Machine-learning estimates, not calculations

Task: estimate the estimated r2SCAN+rVV10 result for Ag2F(10-10) on an Au(111) substrate.
Answer: interfacial work of separation 1.43 J/m²

Task: estimate the estimated r2SCAN+rVV10 result for P21/m HfTe3(001) on Fd-3m ZnFe2O4(100) (remark: this method failed a lab check: work of separation).
Answer: interfacial work of separation 0.41 J/m²

Task: estimate the estimated r2SCAN+rVV10 result for TiSi(110) on a NbO(110) substrate.
Answer: interfacial work of separation 2.61 J/m²

Task: estimate the estimated r2SCAN+rVV10 result for KErTe2(10-11) on a KCl(100) substrate.
Answer: interfacial work of separation 0.24 J/m²